# ML estimates for real and hypothetical materials (not simulated directly)

- monoclinic In7BiTe12 (space group C2/m): ML-r2SCAN and r2SCAN+rVV10 static dielectric constant κ 24.5
- triclinic BaMnB2O6 (space group P-1): ML-DFT-r2SCAN static dielectric constant κ 12.4